AlP0.75Sb0.25/ZnS0.25Se0.75 on GaAs(001)
functional: ML-HSE06+SOC
remark: this method failed a lab check
valence-band offset (first layer minus the second layer): 0.79 eV

Al0.0625Ga0.9375As/GaAs0.125P0.875 on GaAs(001)
functional: ML-HSE06+SOC
remark: this method failed a lab check
valence-band offset (first layer minus the second layer): 0.20 eV

GeSn (Sn content 12.5%)/GeSn (Sn content 3.125%) heterostructure grown on Ge(110)
functional: ML-HSE06+SOC
remark: this method failed a lab check
valence-band offset (first layer minus the second layer): 0.20 eV

indium antimonide/In₀.₃₁₂₅Al₀.₃₇₅Ga₀.₃₁₂₅As heterostructure grown on GaAs(001)
functional: ML-HSE06+SOC
remark: this method failed a lab check
valence-band offset (first layer minus the second layer): 1.51 eV

In₀.₈₁₂₅Ga₀.₁₈₇₅As₀.₃₇₅P₀.₆₂₅/In₀.₅₆₂₅Ga₀.₄₃₇₅As₀.₇₅Sb₀.₂₅ heterostructure grown on In₀.₀₆₂₅Ga₀.₉₃₇₅Sb(001)
functional: ML-HSE06+SOC
remark: this method failed a lab check
valence-band offset (first layer minus the second layer): -0.31 eV

HgMgTe (Hg content 25%)/Hg₀.₃₇₅Cd₀.₆₂₅S₀.₂₅Te₀.₇₅ heterostructure grown on CdTe(001)
functional: ML-HSE06+SOC
remark: this method failed a lab check
valence-band offset (first layer minus the second layer): -0.42 eV

InGaSb (In content 18.75%)/AlAsSb (Sb content 75%) heterostructure grown on InP₀.₃₁₂₅Sb₀.₆₈₇₅(001)
functional: ML-HSE06+SOC
remark: this method failed a lab check
valence-band offset (first layer minus the second layer): 0.44 eV

AlGaAs (Al content 37.5%)/In₀.₃₇₅Al₀.₃₁₂₅Ga₀.₃₁₂₅P heterostructure grown on GaAs(001)
functional: ML-HSE06+SOC
remark: this method failed a lab check
valence-band offset (first layer minus the second layer): 0.42 eV

AlGaP (Al content 37.5%)/In₀.₈₇₅Al₀.₀₆₂₅Ga₀.₀₆₂₅P heterostructure grown on GaAs(001)
functional: ML-HSE06+SOC
remark: this method failed a lab check
valence-band offset (first layer minus the second layer): -0.13 eV

GaAsP (P content 75%)/Zn₀.₄₃₇₅Mg₀.₅₆₂₅S₀.₁₈₇₅Se₀.₈₁₂₅ heterostructure grown on Ge(110)
functional: ML-HSE06+SOC
remark: this method failed a lab check
valence-band offset (first layer minus the second layer): 1.28 eV

Zn₀.₉₃₇₅Cd₀.₀₆₂₅Se₀.₁₈₇₅Te₀.₈₁₂₅/InAlP (In content 75%) heterostructure grown on InAs(001)
functional: ML-HSE06+SOC
remark: this method failed a lab check
valence-band offset (first layer minus the second layer): 0.17 eV

InGaP (In content 75%)/GaAsP (P content 6.25%) heterostructure grown on InAs₀.₀₆₂₅P₀.₉₃₇₅(001)
functional: ML-HSE06+SOC
remark: this method failed a lab check
valence-band offset (first layer minus the second layer): -0.50 eV